Machine-learning estimates, not calculations

HZO (Pc), Si_Zr-Al_Zr, ordered alloy; surrogate HSE06 (remark: shallow levels aren't counted); E_c − ε(0/−) 4.5 eV
hafnon (hafnium silicate), Y_Hf-Nb_Si; ML-HSE06 (remark: shallow levels aren't counted); E_c − ε(−/2−) 1.37 eV
zinc-blende gallium arsenide (F-43m), Ta_Ga-In_Ga; ML-predicted HSE06 (remark: shallow levels aren't counted); E_c − ε(+/0) 0.41 eV
α-Al2O3 (R-3c), C on Al's site next to interstitial Mn; ML-predicted HSE06 (remark: shallow levels aren't counted); E_c − ε(−/2−) 2.41 eV
ferroelectric orthorhombic hafnium oxide, Si_Hf-Hf_O; ML-HSE06 (remark: shallow levels aren't counted); E_c − ε(2+/0) 2.19 eV
α-quartz silica (P3_221), Cr_i-Al_Si; ML-HSE06 (remark: shallow levels aren't counted); E_c − ε(+/0) 3.94 eV
C (Fd-3m), Si on C's site next to Sn on C's site; surrogate HSE06 (remark: shallow levels aren't counted); E_c − ε(+/0) 4.12 eV
wurtzite GaN (P63mc), interstitial F next to interstitial Ga; estimated HSE06 (remark: shallow levels aren't counted); E_c − ε(2+/0) 0.63 eV